Compound & Functional & Remark & Work of separation [J/m²] \\
\hline
AgMg (110)/polar orthorhombic hafnia-structured ZrO$_{2}$ (210) & ML-r2SCAN+rVV10 & this method failed a lab check & 1.28 \\
K (110)/SrHfO$_{3}$ (001) & ML-r2SCAN+rVV10 & this method failed a lab check & 0.51 \\
W (110)/Sc-terminated ScB$_{2}$ (0001) & ML-r2SCAN+rVV10 & this method failed a lab check & 4.11 \\
In (101)/Ta$_{3}$N$_{5}$ (110) & ML-r2SCAN+rVV10 & this method failed a lab check & 0.85 \\
Ni (111)/BeO (11−20) & ML-r2SCAN+rVV10 & this method failed a lab check & 0.94 \\
Ta(110) on IrSi(011) (MnP structure) & ML-r2SCAN+rVV10 & this method failed a lab check & 4.53 \\
RuAl(110) on S-ended Ti2SC(0001) (211 MAX structure) & ML-r2SCAN+rVV10 & this method failed a lab check & 2.44 \\
RuAl (110)/MgF$_{2}$ (100) & ML-r2SCAN+rVV10 & this method failed a lab check & 0.38 \\
Sc(0001) on TiC(110) (rock salt structure) & ML-r2SCAN+rVV10 & this method failed a lab check & 4.92 \\
Pb (111)/Al-terminated Ta$_{2}$AlC (0001) & ML-r2SCAN+rVV10 & this method failed a lab check & 1.56 \\
Ir (111)/B-terminated AlB$_{2}$ (10−14) & ML-r2SCAN+rVV10 & this method failed a lab check & 4.07 \\
Sb (0001)/GaPO$_{4}$ (01−12) & ML-r2SCAN+rVV10 & this method failed a lab check & 0.29 \\